ML-r2SCAN+rVV10 predicts that a Ti₃O(101̄1)/HfN(100) stack (remark: this method failed a lab check) has a work of separation of 3.25 J/m².

ML-r2SCAN+rVV10 predicts that a TaGe₂(101̄0)/ZrOS(100) stack (remark: this method failed a lab check) has a work of separation of 2.29 J/m².